Surrogate-model predictions for possibly hypothetical materials:

Task: estimate the ML-r2SCAN with HSE06 band edges result for S on F's site in CaAlSiO4F (C2/c) (in the growth that favours it most) (remark: further charges may be stable).
Answer: formation energy with Fermi level at valence band top (charge +2) 0.97 eV

Task: estimate the ML-r2SCAN+rVV10 with HSE06 band edges result for Ca on Sr's site in SrCdSe2 (Pmmn) (in the growth that favours it most) (remark: further charges may be stable).
Answer: formation energy with Fermi level at valence band top (charge +2) 0.68 eV

Task: estimate the ML-r2SCAN with HSE06 band edges result for interstitial S in Zn3BeS4 (I-42m) (in the growth that favours it most) (remark: further charges may be stable).
Answer: formation energy with Fermi level at valence band top (charge +2) 1.64 eV

Task: estimate the ML-r2SCAN with HSE06 band edges result for V_Zn in RaZnAsF (P4/nmm) (in the growth that favours it most) (remark: further charges may be stable).
Answer: formation energy with Fermi level at valence band top (charge +2) 2.01 eV

Q: What does ML-r2SCAN+rVV10 with HSE06 band edges give for Sb_In in In4Sb3P (P-43m) (in the growth that favours it most) (remark: further charges may be stable)?
A: The formation energy with Fermi level at valence band top (charge +2) is 0.76 eV.

Q: What does ML-r2SCAN with HSE06 band edges give for Li_Zn in schafarzikite-type zinc antimonite (in the growth that favours it most) (remark: further charges may be stable)?
A: The formation energy with Fermi level at valence band top (charge +2) is 0.91 eV.

Task: estimate the ML-r2SCAN with HSE06 band edges result for Co_Zn in Na14Zn2O9 (P-3) (in the growth that favours it most) (remark: further charges may be stable).
Answer: formation energy with Fermi level at valence band top (charge +2) -2.29 eV

Task: estimate the ML-r2SCAN with HSE06 band edges result for Te on Al's site in Ag2Al2TeSe3 (C2) (in the growth that favours it most) (remark: further charges may be stable).
Answer: formation energy with Fermi level at valence band top (charge +2) 1.44 eV

Q: What does ML-r2SCAN with HSE06 band edges give for Y_Ge in Ag2CdGeS4 (Pmn2_1) (in the growth that favours it most) (remark: further charges may be stable)?
A: The formation energy with Fermi level at valence band top (charge +2) is 2.16 eV.

Q: What does ML-r2SCAN with HSE06 band edges give for N_O in KErO2 (R-3m) (in the growth that favours it most) (remark: further charges may be stable)?
A: The formation energy with Fermi level at valence band top (charge +2) is 0.15 eV.

Q: What does ML-r2SCAN with HSE06 band edges give for Rb vacancy in Rb2Li2HfS4 (C2/m) (in the growth that favours it most) (remark: further charges may be stable)?
A: The formation energy with Fermi level at valence band top (charge +2) is 0.78 eV.

Q: What does ML-r2SCAN with HSE06 band edges give for O_i in La3YO6 (R-3) (in the growth that favours it most) (remark: further charges may be stable)?
A: The formation energy with Fermi level at valence band top (charge +2) is 0.89 eV.